Estimated by a model fitted to DFT

A chlorine–indium defect pair (Cl_{O}–In_{Zn}) in ZnO was studied in ML-estimated HSE06, where its binding energy (Cl_{O}⁺¹ + In_{Zn}⁺¹ ⇌ (Cl_{O}–In_{Zn})⁺², positive means attraction) equals -0.79 eV.